Machine-learned estimates follow: all values approximate what the named method would give, and none is a calculation or measurement. Some random noise has been added.

If ML-predicted DFT (r2SCAN) is used for NiGe(111) (MnP type) coated with Ag(111), with 4.9e14 Cl atoms per square centimetre at the boundary (remark: not checked against measurements), the resulting relaxed work of separation (impurity left on the energetically preferred surface) is about 0.0 J m⁻².
For a system consisting of Au(001)/Nb₂C(01-12) (anti-CdI2 type) with 0.93 ML of C between film and substrate (remark: not checked against measurements), the ML-predicted DFT (r2SCAN) relaxed work of adhesion is 1.2 J m⁻².
The ML-predicted r²SCAN+rVV10 result for the interfacial work of separation of W(110) on IrO₂(100) (rutile type) with S at an areal density of 2.4 nm^-2 where the two meet (remark: this method has passed no lab check, and failed one on pairs that react) is about 3.44 J m⁻².
When Sn(100) in contact with KCl(001) (rock salt type) across an interface containing Zr impurities at 8.6e14 cm⁻² (remark: not checked against measurements) is treated with ML-predicted DFT (r2SCAN), the impurity-modified work of separation is 0.08 J m⁻².
For the relaxed work of separation of the Rh(001)/ZrSiO₄(101) (zircon type) junction incorporating 12.7 atoms/nm² of Ti (remark: this method failed a lab check: a work of adhesion's change between two substrates), ML-predicted r²SCAN+rVV10 yields about 2.62 J m⁻².
[ML-predicted DFT (r2SCAN)] The work of separation after relaxation for the Pt(001)/MgO(110) (rock salt type) interface with F at a coverage of 0.45 ML (remark: not checked against measurements) is 1.32 J m⁻².
ML-predicted r²SCAN+rVV10 work of separation (relaxed separated slabs minus the joined interface, per unit area, with the impurity on its preferred side) for an overlayer of RuAl(110) on ScB₂(10-11) (aluminium diboride type) with H at a coverage of 0.43 ML at the buried interface (remark: this method has passed no lab check, and failed one on pairs that react): 2.1 J m⁻².
For a film of Pd(111) on ZrO₂(001) (tetragonal zirconia structure) with 7.7 atoms/nm² of B at the interface (remark: not checked against measurements), we find the ML-predicted DFT (r2SCAN) work of separation (relaxed separated slabs minus the joined interface, per unit area, with the impurity on its preferred side) to be 1.4 J m⁻².
ML-predicted r²SCAN+rVV10 | the Pt(001)/LiNbO₃(11-20) (lithium niobate type) boundary decorated with Si impurities at 1.2e15 cm⁻² (remark: this method failed a lab check: a work of adhesion's change between two substrates) | separation energy per unit area (after relaxation, impurity kept on the side that minimizes the energy) | about 1.6 J m⁻²
Checked the ML-predicted r²SCAN+rVV10 work of separation after relaxation for the Sb(0001)/C-terminated W₂C(110) (ζ-Fe2N type) interface after the addition of 1.88 ML of S (remark: this method has passed no lab check, and failed one on pairs that react) and got 0.4 J m⁻².
The predicted separation energy per unit area (after relaxation, impurity kept on the side that minimizes the energy) for the Pd(111)/MoO₂(100) (tugarinovite type) junction incorporating F impurities at 7.3e14 cm⁻² (remark: this method has passed no lab check, and failed one on pairs that react), using ML-predicted r²SCAN+rVV10, is 0.84 J m⁻².
ML-predicted DFT (r2SCAN) | La(111) bonded to TaC(110) (rock salt type) with Si at an areal density of 13.1 nm^-2 in between (remark: not checked against measurements) | interfacial work of separation | about 3.0 J m⁻²
The ML-predicted r²SCAN+rVV10 result for the film-substrate work of separation (including relaxation, with the impurity remaining on the surface where it is more stable) of TiN(001) on LaAlO₃(11-20) (rhombohedral perovskite type) with N at a coverage of 0.44 ML where the two meet (remark: this method failed a lab check: a work of adhesion's change between two substrates) is 0.4 J m⁻².
The ML-predicted r²SCAN+rVV10 data give the interfacial work of separation for an overlayer of Cu₃Au(111) on AlF₃(10-10) (rhombohedral trifluoride type) with an amount of F equivalent to 1/3 ML at the buried interface (remark: this method failed a lab check: a work of adhesion's change between two substrates) as 0.5 J m⁻².
For reference, the ML-predicted DFT (r2SCAN) relaxed work of separation (impurity left on the energetically preferred surface) for CuAu(101) on TaN(110) (rock salt structure) with O at 0.42 monolayer coverage trapped beneath the film (remark: not checked against measurements) is 0.48 J m⁻².
The predicted impurity-modified work of separation for Rh(111) on Sr-terminated SrHfO₃(101) (orthorhombic perovskite type) with N at 0.81 monolayer coverage where the two meet (remark: not checked against measurements), using ML-predicted DFT (r2SCAN), is about 0.2 J m⁻².
In the ML-predicted r²SCAN+rVV10 description of CoAl(110) on WSi-terminated W₅Si₃(110) (W5Si3 type) with F impurities at 1.2e15 cm⁻² where the two meet (remark: this method has passed no lab check, and failed one on pairs that react), the relaxed work of separation is 0.9 J m⁻².
The work of adhesion (energy per area to part the interface into relaxed surfaces, leaving the impurity where the energy is lower) for Co(0001) on ZrO₂(001) (baddeleyite structure) with 8.7 atoms of Cl per square nanometre where the two meet (remark: this method failed a lab check: a work of adhesion's change between two substrates), according to ML-predicted r²SCAN+rVV10, is 0.6 J m⁻².
